{"compound": "CdAu2SiSe4", "space_group": "I222", "method": "ML-HSE", "predicted band gap with SOC [eV]": 1.77}
{"compound": "intermetallic Zn6Ag8MoPd7", "space_group": "I4/mmm, no. 139", "method": "ML-r²SCAN", "predicted band gap with SOC [eV]": 0.00}
{"compound": "Sr8Hf9Ti3O32", "space_group": "P21/c", "method": "ML-HSE", "predicted band gap with SOC [eV]": 4.36}
{"compound": "cadmium zinc tin oxide CdZnSn2O6", "space_group": "R3, no. 146", "method": "ML-HSE", "predicted band gap with SOC [eV]": 2.88}
{"compound": "intermetallic RuPt12Al3", "space_group": "P4/mmm, no. 123", "method": "ML-r²SCAN", "predicted band gap with SOC [eV]": 0.00}
{"compound": "Na5BiTe3", "space_group": "Pnma", "method": "ML-HSE", "predicted band gap with SOC [eV]": 1.18}
{"compound": "Ba2CdO2Br2", "space_group": "C2/m, no. 12", "method": "ML-HSE", "predicted band gap with SOC [eV]": 4.56}
{"compound": "barium lanthanum manganese sulfide BaLaMn2S5", "space_group": "P4/mmm, no. 123", "method": "ML-r²SCAN", "predicted band gap with SOC [eV]": 0.01}